Learned estimates of DFT results for materials that may not exist.

Formula	Symmetry	Functional	Result
P3Si	Amm2	ML-r²SCAN+rVV10, quasi-harmonic to first order	mean linear thermal expansion at 300 K by r2SCAN 6.2 10⁻⁶/K
Sr3Ni2O5	I-42m	ML-r²SCAN, quasi-harmonic to first order	mean linear thermal expansion at 300 K by r2SCAN 11.9 10⁻⁶/K
PrTc4Si2	Cmmm	ML-r²SCAN	mean linear thermal expansion at 300 K 6.9 ppm/K
SrCa2Sn3N6	P-3m1	ML-r²SCAN, quasi-harmonic to first order	mean linear thermal expansion at 300 K by r2SCAN 9.3 10⁻⁶/K
Ti7CaN8	Fm-3m	ML-r²SCAN	mean linear thermal expansion at 300 K 8.2 ppm/K
InNi3	Pm-3m	ML-r²SCAN, quasi-harmonic to first order	mean linear thermal expansion at 300 K by r2SCAN 13.3 10⁻⁶/K
Ge4B9	Imma	ML-r²SCAN	mean linear thermal expansion at 300 K 4.1 ppm/K
Ba3AgN	P63/mmc	ML-r²SCAN, quasi-harmonic to first order	mean linear thermal expansion at 300 K by r2SCAN 19.6 10⁻⁶/K